Machine-learning estimates, not calculations

* Y(0001) coating on Sr-ended SrMoO3(001): ML-r2SCAN+rVV10 (remark: this method has passed no lab check, and failed one on pairs that react) interfacial work of separation 1.68 J/m²
* PtCoO2(0001) on Au(110): ML-r2SCAN+rVV10 interfacial work of separation 3.57 J/m²